Estimates, from a fitted model

For each compound: ML-estimated C_11 [gigapascals]; ML-estimated volume per atom [Å³ per atom]
Cs2LiBiI6 (Fm-3m) is 24.9, 43.4
Co0.5Zn0.5 is 187, 12.38
RbSrCl3 is 45.7, 33.1
SnBa2 is 30.4, 43.5
nickel tetrafluoride is 68, 11.57
cubic Zn0.74Cd0.009Fe0.171Mg0.08Al2O4 (Fd-3m) is 287, 9.53
NdTi0.75Nb0.25O3 is 269, 12.36
LaCu is 65, 24.4